Estimated by a model fitted to DFT

## zinc-blende SiGe (F-43m), one Sc atom in place of a host Si atom paired with the Sb-on-Si substitution at nearest-neighbour distance, an ordered alloy
estimated HSE06 results
charge-conserving binding energy for Sb_Si(+1) + Sc_Si(-1) → Sb_Si–Sc_Si(0): 0.22 eV

## cubic GaAs, Se substituting for As and Cd on the Ga sublattice on neighbouring sites
estimated HSE06 results
binding energy at E_F = the valence band's top: 0.56 eV